According to ML-r2SCAN+rVV10 with HSE06 band edges, 1L MoSSe (Se side down) supported on TiN(100) (remark: this method failed a lab check) has an Ec − EF at the interface of 0.26 eV.

According to ML-r2SCAN+rVV10 with HSE06 band edges, arsenic incorporated on the sulfur sublattice (As_{S}) in Re1 S1 Te1 [#216] (in the growth that favours it most) (remark: further charges may be stable) has an energy of defect formation with the Fermi level at the gap centre of 0.73 eV.

At the ML-r2SCAN+rVV10 with HSE06 band edges level, Fm-3m Ag(111) on Pnma SnSe(100) (remark: this method failed a lab check) shows an Ec − EF at the interface of 0.24 eV.

At the ML-r2SCAN level, As1 F1 Na1 O4 Sc1 [#33] shows an effective hole mass of 8.7 m_0.

According to an ML model of the study of a defect (r2SCAN, against HSE06's band edges), interstitial Mg in Cu2CdGeSeS3 [Cm] (remark: further charges may be stable) has a defect formation enthalpy at mid-gap EF under the growth conditions most favourable to the defect of 2.74 eV.

At the ML-HSE06 level, a (001) slab of Ag1 Ga1 Mg2 O4 [#121] (from the bulk band edges) shows an IP of 6.62 eV.

At the ML-r2SCAN+rVV10 level, the (001) surface of Lu15Al2Ga3O30 [P-1] shows an IP of 5.54 eV.

At the ML-r2SCAN level, a (103) slab of N4 Rh1 Sc6 [#139] shows a surface formation energy of 1.60 J/m^2.

At the ML model of a learned potential level, non-crystalline Si25.5Li15.6O58.8 shows a density ρ of 2.44 g cm⁻³.

According to an ML model of a dielectric-dependent hybrid + spin-orbit coupling, the BiScO3/KxAg1−xTaO3 (x = 0.5) heterojunction, coherently strained to (001)-oriented AgTaO3 (remark: this method failed a lab check) has a conduction band offset of K0.5Ag0.5TaO3 with respect to BiScO3 of -0.67 eV.

At the ML-r2SCAN level, Al2 Pt1 Se4 [#164] shows an ωp of 2.11 eV.

According to ML-RPBE, a (100) slab of As8 Pd11 [#62] has a RPBE ΔE_ads(*S) of -0.28 eV.

At the ML-r2SCAN+rVV10 with HSE06 band edges level, a sulfur vacancy (V_{S}) in Ba3 S1 Se3 Sr1 [#22] (in the growth that favours it most) (remark: further charges may be stable) shows an energy of defect formation with the Fermi level at the gap centre of -0.80 eV.

According to ML-r2SCAN+rVV10, a (001) slab of Cd5 O1 Se4 [#4] has a surface formation energy of 0.47 J/m^2.

At the ML-HSE06 level, fluorine incorporated on the selenium sublattice (F_{Se}) in ordered Sb2Se2.5S0.5 [#164] (remark: further charges may be stable) shows an ε(+/0) − Ev of 0.51 eV.

According to ML-r2SCAN+rVV10 with HSE06 band edges, AlGa3N4(010) [wurtzite (11-20)] with a SrBi2Ta2O9(110) overlayer has a valence band offset of SrBi2Ta2O9 with respect to AlGa3N4 of -1.28 eV.